# ML estimates for possibly hypothetical materials

Compound & Space group & Case & Theory & Remark & Result \\
\hline
orthorhombic CsKVICl$_5$ & Immm, no. 71 & - & ML-r2SCAN+U+rVV10 & - & mean electron effective mass 2.8 electron masses \\
amorphous Zr$_{22.4}$Al$_{5.7}$Ta$_{5.3}$O$_{66.6}$ & - & - & ML-r2SCAN+rVV10 & a learned potential made the glass & Young's modulus 134 GPa \\
(0 0 1)-oriented tetragonal LiAg$_8$Al$_{27}$As$_{18}$W$_{18}$ surface & P-4m2, no. 115 & - & ML-r2SCAN & - & ionization potential 3.77 eV \\
FeRuIr6 & P4/mmm & - & ML-r2SCAN & - & predicted band gap 0.00 eV \\
(0 1 1)-oriented monoclinic Sn$_2$Sb$_2$Se$_6$ surface & P2$_1$/c, no. 14 & - & ML-r2SCAN+rVV10 & - & ionization potential 5.08 eV \\
Al(100)/KN$_3$(101) & - & - & ML-r2SCAN+rVV10 & this method failed a lab check & work of separation 0.38 J/m² \\
Fe(110)/TaN(10−11) (ε-TaN type) stack & - & - & ML-r2SCAN+rVV10 & this method failed a lab check & work of separation 3.72 J/m² \\
trigonal K$_4$In$_3$GaP$_4$ & P-3, no. 147 & at T = 300 K & ML-r2SCAN & - & isotopically pure lattice thermal conductivity 1.90 W/(m K) \\
(1 0 1)-oriented monoclinic Zr$_2$TaTe$_6$ surface & C2/m, no. 12 & - & ML-r2SCAN+rVV10 & - & work function 4.78 eV \\
In$_{0.4375}$Ga$_{0.5625}$As$_{0.4375}$Sb$_{0.5625}$/Ga$_{0.875}$In$_{0.125}$Sb heterojunction on a (001) In$_{0.625}$Al$_{0.375}$As substrate & - & - & ML-HSE06+SOC & this method failed a lab check & electron barrier from the first layer into the second 0.45 eV \\
monoclinic Rb$_2$SiTe$_4$ & C2/m, no. 12 & - & ML-DD-RSH-CAM with spin-orbit coupling & - & predicted band gap 2.24 eV \\
TiCuGa2 & P4/mmm & - & ML-r2SCAN & - & bulk modulus 131 GPa \\
(11-20)-oriented rhombohedral Fe$_6$GaN surface & R-3, no. 148 & - & ML-r2SCAN & - & surface energy 1.98 J/m² \\
monoclinic Ag$_2$SiS$_3$ & Cc, no. 9 & aluminum substitutional on silicon & ML-DD-RSH-CAM & further charges may be stable & transition level above valence band (0/-1) 0.36 eV \\
YHBr$_2$ in bilayer form & - & - & ML-r2SCAN+rVV10 & this method failed a lab check & work of separation 0.195 J/m² \\
amorphous Ca95Sr5 oxide & - & - & ML-r2SCAN+rVV10 & a learned potential made the glass & formation energy -2.90 eV/atom \\
orthorhombic Al$_{10}$Si$_2$Ge$_3$O$_{25}$ & I2$_1$2$_1$2$_1$, no. 24 & - & ML-HSE06 & - & predicted band gap 5.98 eV \\
bilayer MnAsSe3 & - & - & ML-r2SCAN+rVV10 & this method failed a lab check & work of separation 0.287 J/m² \\
monoclinic nickel(II) metaphosphate (NiP$_2$O$_6$) & C2/c, no. 15 & - & ML-r2SCAN & - & mean electron effective mass 22.3 electron masses \\
ScSb(100)/YCuO$_2$(11-20) & - & - & ML-r2SCAN+rVV10 & this method failed a lab check & work of separation 1.07 J/m² \\
monoclinic Tl$_2$ZnZrSe$_3$S & Cm, no. 8 & - & ML-r2SCAN+rVV10 & - & bulk modulus 40.7 GPa \\
amorphous germanium-arsenic-selenium (9 at.% Ge, 28 at.% As and 63 at.% Se) & - & - & ML-r2SCAN+rVV10 & a learned potential made the glass & formation energy -0.08 eV/atom \\
amorphous La$_{16}$Al$_{12.6}$Si$_{9.5}$O$_{61.9}$ & - & - & ML-r2SCAN & a learned potential made the glass & predicted gap with tail states 4.34 eV \\
CdCa2Se3 & P-3m1 & interstitial Cd & ML-r2SCAN+rVV10 with HSE06 band edges & further charges may be stable & transition level above valence band (+1/0) 2.02 eV \\